Machine-learning estimates, not calculations

| formula | space group | case | theory | binding energy (positive if they attract) (between neutral defects) [eV] |
|---|---|---|---|---|
| zinc-blende GaAs | F-43m | Li_i interstitial beside interstitial H | ML-estimated HSE06 | 1.69 |